Predictions of a model fitted to DFT for real and hypothetical materials (not simulated directly):

Compound; Symmetry; Functional; Young's modulus [GPa]
tetragonal scandium zinc nickel silicide ScZnNiSi2; I-4m2; ML-r²SCAN; 186
monoclinic Ga2 O2 Se1; Cc; ML-r²SCAN; 72